Predictions of a model fitted to DFT for real and hypothetical materials (not simulated directly).

We ran ML-r2SCAN with hybrid band edges on amorphous Si1O1.45N0.36 on monolayer MoTe2 (remark: a learned potential made the glass; this method failed a lab check) and found that its conduction band step from MoTe$_2$ to Si$_1$O$_{1.45}$N$_{0.36}$ is 2.2 eV.

We ran an ML model of a calculation of effective masses (r2SCAN on HSE06's structure, without spin-orbit coupling) on YMgBe$_2$SbSe$_6$ (No. 1) and found that its mean hole effective mass m$_h$* is 0.9 m₀.

We ran ML-PBEsol+U on FMnO$_3$ (No. 64) and found that its electronic dielectric constant is 5.3.

When single-layer PdSe$_2$ contacted by Mg (10$\bar{1}$0) is calculated with ML-r2SCAN+rVV10 with HSE06 band edges (remark: this method failed a lab check), the n-type SBH is 0.8 eV.